ML-r²SCAN+rVV10 gives K2SeI6 (P21/c) a hole effective mass mp* of 1.69 mₑ.
ML-HSE06 gives La4V2O11 (P-1) an optical dielectric constant of 3.93.
ML-r²SCAN predicts that Pt5GeP (P4/mmm) has a plasma energy ħω_p of 3.84 eV.
ML-PBEsol gives Ba6MgAl8Co3Pd4 (P-3m1) a G-modulus of 18.9 GPa.
ML-r²SCAN+rVV10 with HSE06 band edges gives monolayer h-BN on Co(10-10) (remark: this method failed a lab check) an electron barrier height of 2.43 eV.
ML-HSE06 predicts that the H vacancy in rubidium magnesium hydride (P63/mmc) (remark: further charges may be stable) has a transition level ε(+/0) measured from the VBM of 2.73 eV.
ML-r²SCAN predicts that the (10-13) surface of TiTaN (P3m1) has a surface energy per unit area of 2.59 J m⁻².
ML-r²SCAN+rVV10 with HSE06 band edges gives substitutional As on the S site in barium hexathiohypodiphosphate (P21/c) (remark: further charges may be stable) an acceptor ionization energy (0/−) of 1.91 eV.
ML-r²SCAN predicts that CaYCuS3 (Cmcm) has a r2SCAN electronic dielectric constant of 6.21.
ML-r²SCAN+rVV10 predicts that amorphous Al69Zr31 oxide (remark: a learned potential made the glass) has a gravimetric density of 4.03 g cm⁻³.
ML-r²SCAN gives BaIn2GaGe (Imm2) a plasma energy ħω_p of 4.23 eV.
ML-r²SCAN+rVV10 predicts that bilayer LiOH (remark: this method failed a lab check) has a work of separation W_sep of 0.307 J m⁻².
ML-r²SCAN gives Ba2Pd5P4 (Fmmm) an estimated band-gap energy of 0.00 eV.
ML-HSE06 gives La2TiNbN5 (Cmc21) an estimated band-gap energy of 1.30 eV.
ML-BEEF-vdW, on RPBE's structures gives the CeFe2BeB5 (110) surface (Imm2) a BEEF-vdW adsorption energy of CO of -1.64 eV.
ML-r²SCAN+rVV10 predicts that the P63/mcm Ti5Si3(0001)/Pm-3m BaSnO3(100) interface (remark: this method failed a lab check) has a W_sep of 3.82 J m⁻².
ML-r²SCAN gives La2Zn6Ge3 (P-62m) a ρ(300 K) of 69 μΩ cm.
ML-r²SCAN gives SrYTaCd2O8 (P21/c) a hole effective mass mp* of 4.6 mₑ.
ML-r²SCAN gives magnesium dissolved at low concentration in lanthanum (P63/mmc) a heat of solution ΔH_sol from the pure element of -0.10 eV.
ML-r²SCAN predicts that the Ti3PN (021) surface (Cmcm) has an electron work function of 3.62 eV.
ML-HSE06 on a learned potential's paths predicts that Ba hopping between interstitial positions in ordered Ba0.4Ca0.6O (P21/m) (ion charge: 2, path: the easiest) has a migration energy of 0.64 eV.
ML-r²SCAN+rVV10 gives Ge17S60Si19Te4 glass (remark: a learned potential made the glass) a gravimetric density of 2.45 g cm⁻³.
ML-r²SCAN with HSE06 band edges predicts that an Y3Si5/AlGaN2(000-1) Schottky junction (remark: this method failed a lab check) has an electron barrier height of 1.17 eV.
ML-r²SCAN gives the Nb3Cd7 (151) surface (Cmmm) a surface energy per unit area of 1.11 J m⁻².
ML-r²SCAN+rVV10 with HSE06 band edges gives ZrTe2/SnO monolayer (remark: this method failed a lab check) an electron barrier height of 2.71 eV.
ML-r²SCAN with HSE06 band edges gives ErS on GaN(0001) (remark: this method failed a lab check; 4f levels left out) an electron barrier height of 0.87 eV.
ML-r²SCAN+rVV10 predicts that the AgHg2ScSe4 (001) surface (I-42m) has an IP of 5.98 eV.
ML-PBEsol gives the Lu2PdZn (101) surface (P4/mmm) an electron work function of 3.41 eV.
ML-r²SCAN+U predicts that GaSnF7 (P-1) has a G-modulus of 36.0 GPa.
ML-r²SCAN+rVV10 with HSE06 band edges gives Ru(0001)/SrSnO3(001) an electron barrier height of 0.33 eV.
ML-r²SCAN gives Y2CuAgSnTe6Pd (Pmm2) an estimated band-gap energy of 0.00 eV.
ML-r²SCAN gives the (105) surface of Zr16InBi (I4/mmm) a surface energy per unit area of 1.59 J m⁻².